Rough figures, taken from calculations and perturbed at random.

If approximate HSE is used for gallium on the magnesium site (Ga(Mg)) in magnesium oxide (MgO) (Fm-3m), the resulting charge-state transition level (-/+) referenced to the VBM is about 5.64 eV.
The approximate HSE number for the charge-state transition level (0/+) referenced to the VBM of a beryllium–tin defect pair (Be(C)–Sn(C)) in diamond (carbon) is about 0.50 eV.
With approximate r²SCAN, the segregation energy E_seg from the GaN interior for Cl as an interstitial at the interface of Al0.25Ga0.75N on GaN(0001) (2.85×10¹⁴ per cm²) (remark: a nearly equal site gives another shift) is about -0.1 eV.
Approximate HSE puts the binding energy (neutral defects, positive means attraction) for an aluminum–lithium defect pair (Al(Mg)–Li(Mg)) in magnesium oxide (MgO) (Fm-3m) at 6.7 eV.
In approximate HSE, the binding energy ((Ge(Zr)-Mg(Zr))[4-] from Ge(Zr)[2-] + Mg(Zr)[2-], positive means attraction) associated with Ge on Zr's site next to Mg on Zr's site in monoclinic ZrO2 (P21/c) is -0.2 eV.
For Br (interstitial) at the boundary between the Si0.75Ge0.25 layer and the underlying Si(110) (1.19×10¹⁴ cm⁻²) (remark: another sort of site lies lower; the alloy is an ordered stand-in), approximate r²SCAN gives the transfer energy from bulk Si to bulk Si0.75Ge0.25 as -0.06 eV.
For As in place of Ge or Si at the interface of Ge on Si0.25Ge0.75(001) (1.59×10¹⁴ per cm²) (remark: the alloy is an ordered stand-in), the approximate HSE segregation energy E_seg from the Si0.25Ge0.75 interior is 0.0 eV.
Approximate r²SCAN metastable charge-state transition level (2-/-) referenced to the VBM for a carbon–titanium defect pair (C(O)–Ti(Zr)) in m-zirconium dioxide: 1.87 eV.
The value we adopt for the approximate HSE binding energy (neutral defects, positive means attraction) of a carbon–fluorine defect pair (C(O)–F(i)) in bixbyite indium(III) oxide (remark: C_O–F_i(+2) can rearrange into a lower defect; F_i can rearrange into a lower defect) is about 2.38 eV.
Entry for tetragonal FePt (001) on cubic SnF3 (100) (remark: this method failed a lab check: a barrier's change between two metals on one substrate): approximate r2SCAN+rVV10 with HSE06 band edges n-type Schottky barrier height = about 0.52 eV.
With approximate HSE, the E_m in the (0 0 1) plane for In migration by the interstitial mechanism in SiC (P63mc, 4H, charge +1) is about 3.20 eV.
Estimated metastable charge-state transition level (0/+) referenced to the VBM for a phosphorus–nitrogen defect pair (P(C)–N(i)) in 4H-silicon carbide (approximate r²SCAN): about -0.02 eV.
The approximate r²SCAN prediction for the segregation energy E_seg from the Si0.25Ge0.75 interior of Sb in place of Ge or Si at the interface of Ge on Si0.25Ge0.75(001) (0.79×10¹⁴ per cm²) (remark: the alloy is an ordered stand-in) is -0.1 eV.
Our approximate r²SCAN estimate of the highest saddle-point energy for solute jumps for iridium-vacancy-assisted migration of iridium-site magnesium in fcc iridium is about 0.73 eV.
The entry for Zn in place of Ge or Si at the interface of Si0.75Ge0.25 on Si(001) (1.69×10¹⁴ per cm²) (remark: the alloy is an ordered stand-in) records the approximate r²SCAN energy of the Si-site substitutional defect in the first atomic layer on the Si0.75Ge0.25 side, relative to the primary interface site as 0.07 eV.
The approximate r2SCAN+rVV10 work of separation for rhombohedral B6P (0001) on a cubic ZrO2 (111) substrate is 1.6 J/m2.
According to approximate r2SCAN+rVV10, the work of separation for cubic ZnSe (110) on a defect chalcopyrite ZnIn2Se4 (100) substrate equals about 0.1 J/m2.
